formula & symmetry & system & method & remark & result \\
\hline
LaAs2 & P21/c & Te on As's site, in the growth that favours it most & ML-r2SCAN+rVV10 with HSE06 band edges & further charges may be stable & formation energy with Fermi level in mid gap 0.79 eV \\
SnAg₂BaS₄ & P3₁21 & v_S defect, growth conditions most conducive to defect formation & ML-r2SCAN+rVV10 with HSE06 band edges & further charges may be stable & formation energy with Fermi level in mid gap 1.17 eV \\
TiBeCuTlSe₃Te & Ama2 & I_Te defect & an ML model of the study of a defect (r2SCAN, against HSE06's band edges, with one trapped carrier's self-interaction removed) & further charges may be stable & defect's formation energy in mid-gap, under the growth that favours it 0.92 eV \\
DyNaSe₂ & R3̄m & Ti_Dy defect, growth conditions most conducive to defect formation & ML-r2SCAN+rVV10 with HSE06 band edges & further charges may be stable & formation energy with Fermi level in mid gap 0.35 eV \\
NaGdMo2O8 & P-3m1 & interstitial H & an ML model of the study of a defect (r2SCAN, against HSE06's band edges) & further charges may be stable & defect's formation energy in mid-gap, under the growth that favours it 0.31 eV \\
TaCu₃O₄ & P6̄2m & F_O defect, growth conditions most conducive to defect formation & ML-r2SCAN with HSE06 band edges & further charges may be stable & formation energy with Fermi level in mid gap 1.46 eV \\
WAg₂CaS₄ & Pca2₁ & v_W defect, growth conditions most conducive to defect formation & ML-r2SCAN+rVV10 with HSE06 band edges & further charges may be stable & formation energy with Fermi level in mid gap 2.07 eV \\
Sr2Zn2O2SeS & P3m1 & N on O's site, in the growth that favours it most & ML-r2SCAN with HSE06 band edges & further charges may be stable & formation energy with Fermi level in mid gap 2.98 eV \\
Cd2OTe & I-42d & interstitial H & an ML model of the study of a defect (r2SCAN, against HSE06's band edges) & further charges may be stable & defect's formation energy in mid-gap, under the growth that favours it -0.01 eV \\
In₂SrBaSe₅ & Cmc2₁ & v_Sr defect, growth conditions most conducive to defect formation & ML-r2SCAN+rVV10 with HSE06 band edges & further charges may be stable & formation energy with Fermi level in mid gap 1.52 eV \\
La₃SbO₃ & C2/m & S_Sb defect, growth conditions most conducive to defect formation & ML-r2SCAN with HSE06 band edges & further charges may be stable & formation energy with Fermi level in mid gap 0.51 eV \\
Cu2Ga2Se3S & C2 & Se vacancy, in the growth that favours it most & ML-r2SCAN with HSE06 band edges & further charges may be stable & formation energy with Fermi level in mid gap 1.87 eV \\
beta-FeSi₂ & - & Ni_Si defect, growth conditions most conducive to defect formation & ML-r2SCAN with HSE06 band edges & further charges may be stable & formation energy with Fermi level in mid gap 2.00 eV \\
ordered ZrTe₀.₅S₁.₅ & P3̄m1 & Sᵢ defect, growth conditions most conducive to defect formation & ML-r2SCAN+rVV10 with HSE06 band edges & further charges may be stable & formation energy with Fermi level in mid gap 1.63 eV \\
Nb3Re6SeS2Cl21 & P-1 & Nb vacancy, in the growth that favours it most & ML-r2SCAN+rVV10 with HSE06 band edges & further charges may be stable & formation energy with Fermi level in mid gap 2.38 eV \\
TeS₂ & P2₁2₁2₁ & P_S defect, growth conditions most conducive to defect formation & ML-r2SCAN with HSE06 band edges & further charges may be stable & formation energy with Fermi level in mid gap 1.46 eV \\
double perovskite PtMgLa₂O₆ & - & Zr_La defect, growth conditions most conducive to defect formation & ML-r2SCAN with HSE06 band edges & further charges may be stable & formation energy with Fermi level in mid gap 2.07 eV \\
Ba₃Nb₂O₈ & R3̄m & v_O defect, growth conditions most conducive to defect formation & ML-r2SCAN with HSE06 band edges & further charges may be stable & formation energy with Fermi level in mid gap -0.21 eV \\
Cu₂SiTe₃ & Cc & Wᵢ defect & an ML model of the study of a defect (r2SCAN+rVV10, against HSE06's band edges) & further charges may be stable & defect's formation energy in mid-gap, under the growth that favours it 4.08 eV \\
NaSbSe2 & Fd-3m & Ti on Sb's site, in the growth that favours it most & ML-r2SCAN+rVV10 with HSE06 band edges & further charges may be stable & formation energy with Fermi level in mid gap 0.45 eV \\
Na₃BP₂ & P2₁/c & Ca_Na defect, growth conditions most conducive to defect formation & ML-r2SCAN with HSE06 band edges & further charges may be stable & formation energy with Fermi level in mid gap 0.78 eV \\
W₅Fe₂Sc₂Li₂O₂₂ & C2/m & Li_W defect, growth conditions most conducive to defect formation & ML-r2SCAN with HSE06 band edges & further charges may be stable & formation energy with Fermi level in mid gap 5.15 eV \\
GaBAs₂ & R3m & Ga_B defect, growth conditions most conducive to defect formation & ML-r2SCAN with HSE06 band edges & further charges may be stable & formation energy with Fermi level in mid gap 0.13 eV \\
RbB5C & P31 & interstitial Ni & an ML model of the study of a defect (r2SCAN, against HSE06's band edges) & further charges may be stable & defect's formation energy in mid-gap, under the growth that favours it 3.19 eV \\